Neural-network predictions for materials that may not exist:

Calculations on non-crystalline As0.31Te0.28S0.28Si0.13 with an ML model of a learned potential yield a specific mass of 3.81 g/cm3.

With ML-r2SCAN, we obtain for the (1-11) surface of BaAs8 (P-1) (from the bulk band edges) an ionization potential of 4.42 eV.

With ML-HSE06, we obtain for Hf8PtO3S4 (R-3m) a predicted bandgap energy of 0.00 eV.

With ML-r2SCAN, we obtain for V2Cs3Fr3O8 (I-42m, #121) a G of 10.0 GPa.

Calculations on Sb8As(10-1) (C2/m, #12) with ML-r2SCAN+rVV10 yield a surface formation energy of 0.37 J/m².

With ML-r2SCAN+rVV10 with HSE06 band edges, we obtain for Mo(110) on LiGaO2(010) (β-NaFeO2 structure) an electron injection barrier of 1.04 eV.

With ML-r2SCAN+rVV10 with HSE06 band edges, we obtain for a film of Os(0001) on Si2N2O(010) (sinoite type) an electron injection barrier of 4.31 eV.

Calculations on Zn3Al2Sn3As8 (I4/mcm) with ML-GW (G0W0 from r2SCAN) yield a predicted bandgap energy of 0.88 eV.

With ML-r2SCAN with HSE06 band edges, we obtain for C on O's site in Ba2ZnGe2O7 (P-421m) (in the growth that favours it most) (remark: further charges may be stable) a formation energy for EF in the middle of the band gap of 4.42 eV.

Calculations on non-crystalline S0.6La0.17Se0.13Bi0.1 with ML-r2SCAN (remark: a learned potential made the glass) yield a static dielectric constant ε0 of 18.3.

With ML-r2SCAN, quasi-harmonic to first order, we obtain for BiTlRh2Zr2Li2 (I-42d, #122) a mean linear thermal expansion coefficient at room temperature from r2SCAN of 10.9 ppm/°C.

With ML-HSE06, we obtain for Co2SrGe2 (I4/mmm, #139) a predicted bandgap energy of 0.00 eV.

With ML-r2SCAN, we obtain for a SrVO3 contact to GaAs(110) an interfacial energy of -0.14 J/m².

Calculations on the (111) surface of V3Ga (Pm-3n) with ML-r2SCAN yield a WF of 4.01 eV.

Calculations on Ir12Cu5Co6Fe10Cr3 (C2, #5) with ML-r2SCAN yield a G of 101 GPa.

With ML-r2SCAN, we obtain for Ir3Zn7 (C2/m) an enthalpy of formation of -0.25 eV atom⁻¹.